Approximate values: calculated results with some random noise added.

We consider Al0.1875Ga0.8125N/Al0.0625Ga0.9375N grown on GaN(0001), for which the approximate HSE06+SOC electron barrier from Al0.1875Ga0.8125N into Al0.0625Ga0.9375N is -0.14 eV.
Modelling 1L MoSe2/Pb(100) with approximate r2SCAN+rVV10, one finds that the unrelaxed W_sep is 0.39 J/m2.
For the boron–vacancy complex (B_Ge–Va_Si) in zinc-blende SiGe (ordered alloy structure), we find the approximate HSE06 hybrid DFT binding energy of the complex (energy cost of separating the pair) for (B_Ge-Va_Si)[+1] formed from B_Ge[-1] + Va_Si[+1] + h⁺ to be 1.06 eV.
For the fluorine–rhenium complex (F_S–Re_Mo) in 2H-MoS2 (remark: the donor level of Re_Mo is probably too deep), the binding energy of the complex (energy cost of separating the pair) for (F_S-Re_Mo)[-1] formed from F_S[-1] + Re_Mo[0] at the approximate HSE06 hybrid DFT level of theory is 1.12 eV.
With exchange and correlation described by approximate r2SCAN meta-GGA, the migration energy barrier along the [1 0 0] direction for chromium diffusing interstitially in ordered ferroelectric HfZrO4 (Pc, net charge 0, unpaired electrons: 2) (remark: If the spin changes on the way, to 4 unpaired electrons, the barrier in r2SCAN could be as low as 1.94 eV; If the spin changes on the way, to 4 unpaired electrons, the barrier in HSE06 could be as low as 1.79 eV) is 2.52 eV.
If you need the E_seg at the most stable site for Ca in Ti at 500 K, approximate r2SCAN meta-GGA gives about -0.27 eV.
The table lists the approximate r2SCAN meta-GGA ΔE relative to the closest pair (lowest found, q = -1, d = 3.79 Å) for Na on Zn's site next to S on O's site in wurtzite ZnO (P63mc) as -0.29 eV.
Within the approximate r2SCAN meta-GGA approximation, the segregation energy from bulk Si for bismuth occupying the silicon site at the interface of GaP grown on (001)-oriented silicon (1.69 x 10^14 cm^-2) takes the value about 0.07 eV.
Our approximate HSE06 hybrid DFT estimate of the binding energy of the complex (energy cost of separating the pair) for neutral pair from neutral constituents for the silicon–hydrogen complex (Si_Zr–H_i) in monoclinic ZrO2 is 1.13 eV.
Note on P incorporated on Ge or Si sites at the boundary between the Ge layer and the underlying Si(110) (1.59 x 10^14 cm^-2): segregation energy from bulk Si with approximate r2SCAN meta-GGA is 0.09 eV.
Approximate r2SCAN meta-GGA predicts the segregation energy per defect for the copper Σ = 3 (111) boundary with one compressed-site vacancy per 3-fold supercell to be -0.52 eV.
This section concerns substitutional As on Si site 1 of plane 4, with 4 Si nearest neighbors, in sample 3 of an amorphous Ti0.50Si0.50 contact to Si, whose electron barrier height shift in approximate r2SCAN (VASP, relaxed) is -0.2 eV.
Result for the Se-doped a-Ti0.50Si0.50/Si contact (sample 6, dopant on Si site 4 in the film, coordination 6 Ti + 1 Si), approximate r2SCAN (VASP, unrelaxed) level, electron barrier height shift: about -0.30 eV.
